# Values estimated by a neural network for materials that may not exist (not simulated directly)

When TlNpTiO₅ (#15) is calculated with ML-HSE06 hybrid DFT, the predicted band gap is 2.96 eV.
We ran ML-GW (G0W0@r²SCAN) on TmLu7O12 (P4/nmm) (remark: 4f levels left out) and found that its predicted band gap is 5.54 eV.